# Approximate values from a learned model

When Si0.40625Ge0.59375/Ag0.21875Ge0.78125 on Si(001) is calculated with ML-HSE06 + SOC (remark: this method failed a lab check), the conduction-band edge of Ag0.21875Ge0.78125 above that of Si0.40625Ge0.59375 is 0.02 eV. We ran ML-HSE06 + SOC on the interface of Al0.5In0.5As with Al0.6875Ga0.3125As0.1875Sb0.8125, (001) orientation, at the in-plane lattice constant of GaSb (remark: this method failed a lab check) and found that its conduction-band edge of Al0.6875Ga0.3125As0.1875Sb0.8125 above that of In0.5Al0.5As is 0.73 eV.